Approximate values from a learned model for known or invented materials (not calculations):

Compound  Space group  System  Theory  Remark  Result
hafnium ditelluride (0001)/barium zinc fluoride (110)  -  -  ML-r²SCAN+rVV10 with HSE06 band edges  this method failed a lab check  electron injection barrier 3.7 eV
β-Ga$_{2}$O$_{3}$/β-(Al$_{x}$Ga$_{1-x}$)$_{2}$O$_{3}$ (x = 0.75) heterojunction, (010) orientation, at the in-plane lattice constant of β-Al$_{0.25}$In$_{0.25}$Ga$_{1.5}$O$_{3}$  -  -  an ML model of a dielectric-dependent hybrid + spin-orbit coupling  this method failed a lab check  E$_{v}$(β-Ga$_{2}$O$_{3}$) - E$_{v}$(β-Al$_{1.5}$Ga$_{0.5}$O$_{3}$) 0.1 eV
K2Be(SeO4)2·2H2O  P21/c  (100) surface, from the bulk band edges  ML-DFT-r2SCAN  -  VBM depth below vacuum 7.3 eV
YAl3(BO3)4  R32  Mg on Y's site  ML-r²SCAN with HSE06 band edges  further charges may be stable  (0/-) CTL above the VBM 1.4 eV
Sc8SnB32Rh7  P-42c  -  ML-DFT-r2SCAN  -  bulk modulus K 221 GPa
two-layer CoAsS$_{3}$ slab  -  -  ML-r²SCAN+rVV10  this method failed a lab check  work of separation 0.35 J/m²
triclinic C2 K1 N5 O2  #2  -  ML-r²SCAN0  without LO-TO splitting  ω$_{max}$(Γ) 1944 1/cm
a-Si$_{0.42}$Y$_{0.4}$La$_{0.18}$O$_{1.31}$N$_{0.27}$  -  -  an ML model of a learned potential  -  mass per unit volume 4.5 g/cm^3
monoclinic nickel diarsenate (Ni$_{2}$As$_{2}$O$_{7}$)  #12  -  ML-HSE06, on the structure from r²SCANh  -  ε$_{∞}$ (HSE06) 3.4
Sr$_{3}$P$_{4}$(110) on a bismuth telluride (0001) substrate  -  -  ML-r²SCAN+rVV10 with HSE06 band edges  -  E$_{v}$(Sr$_{3}$P$_{4}$) - E$_{v}$(Bi$_{2}$Te$_{3}$) 0.4 eV
tetragonal Co2 Cu1 Zr1  #123  -  ML-DFT-r2SCAN  -  bulk modulus K 159 GPa
rhombohedral La2 O2 Si7  #166  -  ML-DFT-r2SCAN  -  average lattice thermal conductivity κ$_{L}$ at room temperature without isotope scattering (Boltzmann transport equation, r2SCAN) 16 W/(m·K)